Zn2NaCa (Fm-3m, no. 225) by ML-r2SCAN => shear modulus 17.8 GPa
(001)-oriented CuThNd2O6 surface (Pmma, no. 51) by ML-r2SCAN => surface formation energy 1.05 J/m^2
Ni3Mo2O11Se (P21, no. 4) by ML-r2SCAN, with HSE06's ε∞ => low-frequency dielectric constant 8.7
P21/c XeF3(010) on P-3m1 La2O2Se(0001), fit 2 by ML-r2SCAN+rVV10 with HSE06 band edges => valence band lineup (film measured from the substrate) -2.50 eV
Cu(001) coating on fluorite-type CaF2(110) by ML-r2SCAN+rVV10 with HSE06 band edges => electron Schottky barrier 4.24 eV
Ga2NiSc6 (P-62m, no. 189) by ML-r2SCAN => plasma energy 2.79 eV
CaB2C2 (Cmce), B vacancy, in the growth that favours it most by ML-r2SCAN with HSE06 band edges (remark: further charges may be stable) => defect formation energy E^f for a mid-gap Fermi level 3.41 eV
SrGeN2 (I-42d, no. 122) by ML-HSE06 => predicted band-gap energy 3.89 eV